Within ML-r2SCAN+rVV10 with HSE06 band edges, a film of P-3m1 MgI2(0001) on P-1 HfZrO4(001) [baddeleyite (001)] is found to have a valence offset (film less substrate) of 1.3 eV.
CoAl(110) on TiO2-ended BaTiO3(001) (cubic perovskite structure) was studied in ML-r2SCAN+rVV10 (remark: this method failed a lab check), where its work of separation equals 1.7 J/m².
monolayer MoSi2N4 on NbC(100) was studied in ML-r2SCAN+rVV10 with HSE06 band edges (remark: this method failed a lab check), where its electron barrier equals 0.0 eV.
The Ge–N exchange defect in BaGe2O2N2 [Pbcn] (charge: 0) was studied in ML-r2SCAN+rVV10, where its energy to exchange two nearby atoms equals 6.1 eV.
Within ML-r2SCAN+rVV10 with HSE06 band edges, monolayer antimonene in contact with Au(111) (remark: this method failed a lab check) is found to have an electron barrier of 0.8 eV.
Mn3Ga2Si13Ni6Pd6(010) [Imm2] was studied in ML-r2SCAN, where its work function equals 4.7 eV.
Zr5Ti5Hg4C6(0001) [R-3m] was studied in ML-PBEsol, where its surface energy equals 0.9 J/m².
the AlSb(110)–Mo2N interface was studied in ML-r2SCAN, where its interface energy equals 0.9 J/m².